# Surrogate-model predictions for possibly hypothetical materials (not simulated directly)

* SrY2Ta2O9 in Cmc21, neutral Y vacancy, Y-rich: ML-DFT-r2SCAN formation energy 13.77 eV
* BaGaAlS4 in I222, #23, (010) slab: ML-DFT-r2SCAN ionization energy 6.19 eV